Calculated results with some random noise added

- wurtzite AlN, boron incorporated on the aluminum sublattice complexed with an aluminum vacancy: approximate DFT-HSE06 (remark: B_Al–v_Al can rearrange into a lower defect) ε(-1/-2) − E_v 2.95 eV
- ordered Hf0.5Zr0.5O2 (#7), tungsten incorporated on the hafnium sublattice complexed with yttrium incorporated on the zirconium sublattice, long-range-ordered alloy: approximate DFT-HSE06 ε(-1/-2) − E_v 4.89 eV
- α-Al2O3, silicon incorporated on the aluminum sublattice complexed with zirconium incorporated on the aluminum sublattice: approximate DFT-HSE06 (remark: some electrons of Si_Al–Zr_Al(-3) may be the host's own) ε(-2/-3) − E_v 7.99 eV
- ferroelectric orthorhombic HfO2, yttrium incorporated on the hafnium sublattice complexed with an oxygen vacancy: approximate DFT-HSE06 ε(0/-1) − E_v 4.25 eV